Estimates for ideal, clean interfaces

compound & functional & W$_{sep}$ [J m-2] \\
\hline
Pd$_{3}$S (001) (Cmcm)/LaRh (001) (Cmcm) & estimated r2SCAN+rVV10 & 3.08 \\
CaHCl (001) (P4/nmm)/ZnAs$_{2}$ (100) (P2$_{1}$/c) & estimated r2SCAN+rVV10 & 0.29 \\